Task: estimate the ML-DFT (r2SCAN) result for LaAgO₄ in P2₁/c, No. 14.
Answer: frequency of the strongest IR mode 494 1/cm

Q: What does ML-DFT (r2SCAN) give for Ba₃MgTiWO₉ in P6₃mc, No. 186?
A: The frequency of the strongest IR mode is 415 1/cm.

Task: estimate the ML-r2SCAN and HSE06 result for Mn₃GeO₂(PO₄)₂ in P2₁/m, No. 11.
Answer: frequency of the strongest IR mode 981 1/cm

Task: estimate the ML-DFT (r2SCAN) result for CaGeAs₂ in I4̄2d, No. 122.
Answer: frequency of the strongest IR mode 238 1/cm

Q: What does ML-DFT (r2SCAN) give for BaSnTeF₄ in Pbcm, No. 57?
A: The frequency of the strongest IR mode is 339 1/cm.

Q: What does ML-DFT (r2SCAN) give for AgZnScF₆ in P3̄1c, No. 163?
A: The frequency of the strongest IR mode is 395 1/cm.

Q: What does ML-r2SCAN and HSE06 give for C7H6O4S in P21/c?
A: The frequency of the strongest IR mode is 1983 1/cm.

Task: estimate the ML-r2SCAN+U+rVV10 and HSE06 result for CsGaH₄P₄O₁₄ in P1̄, No. 2.
Answer: frequency of the strongest IR mode 2680 1/cm

Task: estimate the ML-r2SCAN+U and HSE06 result for K₃Zn₂Cl₂F₅ in I4/mmm, No. 139.
Answer: frequency of the strongest IR mode 285 1/cm

Q: What does ML-r2SCAN+U and HSE06 give for Ag₂MnF₅ in P2₁/c, No. 14?
A: The frequency of the strongest IR mode is 545 1/cm.

Task: estimate the ML-DFT (r2SCAN) result for Ba5Sn2O9(O2) in C2/c.
Answer: frequency of the strongest IR mode 316 1/cm

Q: What does ML-DFT (r2SCAN) give for K₂Hf(PO₄)₂ in P3̄, No. 147?
A: The frequency of the strongest IR mode is 1003 1/cm.

Q: What does ML-r2SCAN+U and HSE06 give for Mn₃Al₇O₁₃I in P1, No. 1?
A: The frequency of the strongest IR mode is 557 1/cm.

Q: What does ML-DFT (r2SCAN) give for Ni₂LaSbO₆ in Pc, No. 7?
A: The frequency of the strongest IR mode is 416 1/cm.

Q: What does ML-r2SCAN+U and HSE06 give for NiSnF4 in C2/c?
A: The frequency of the strongest IR mode is 340 1/cm.

Q: What does ML-DFT (r2SCAN) give for CaCd2O3 in Cmc21?
A: The frequency of the strongest IR mode is 332 1/cm.